Machine-learned estimates follow: all values approximate what the named method would give, and none is a calculation or measurement. Some random noise has been added.

For a single Sc interstitial at the plane of contact between a-Ga2O3 and Si(001) (remark: an idealized interface; a learned potential made the glass), the interface segregation energy expected from surrogate r2SCAN is -3.5 eV.
The predicted dopant segregation energy (best interface site relative to the semiconductor interior, negative if the interface is preferred) for one F atom in an interstitial position at the Zr2Cu/Si(111) interface (remark: an idealized interface), using surrogate r2SCAN, is about -2.0 eV.
Surrogate r2SCAN dopant segregation energy for a single W interstitial at the interface of Si(001) with an overlayer of a-Sc0.6La0.4O1.5 (remark: an idealized interface; a learned potential made the glass): -1.4 eV.
The surrogate r2SCAN value of the best-site segregation energy for one Ta atom in an interstitial position in the interfacial region of alpha-FeSi2 (tetragonal)/Si(001) (remark: an idealized interface) is -2.22 eV.
If you need the segregation energy (energy change on moving the dopant from inside the semiconductor to its most stable interface site) for a substitutional Sn atom at the interface of Si(001) with an overlayer of GdSi2 (remark: an idealized interface), surrogate r2SCAN gives -0.85 eV.
Checked the surrogate r2SCAN segregation energy (negative when the best interface site is more stable than a site inside the semiconductor) for Al substituting for Si at the AuSn/Si(001) interface (remark: an idealized interface) and got -1.2 eV.
Next is an interstitial W atom at the boundary between Si(110) and a film of Os (remark: an idealized interface), where surrogate r2SCAN puts the solute segregation energy (energy with the dopant at its preferred interface site less that with it in the semiconductor) at -2.52 eV.
The surrogate r2SCAN result for the interfacial dopant segregation energy of Mg occupying one Si site at an interface site in the LaSi/SiGe(001) stack (remark: an idealized interface) is -1.8 eV.
The dopant segregation energy (best interface site relative to the semiconductor interior, negative if the interface is preferred) for one O atom in an interstitial position located at the SiGe(001)/Yb3Si5 boundary (remark: an idealized interface), according to surrogate r2SCAN, is -1.9 eV.
The predicted interface segregation energy for As on a host lattice site at the interface of SiGe(001) with an overlayer of La (remark: an idealized interface), using surrogate r2SCAN, is about -1.3 eV.
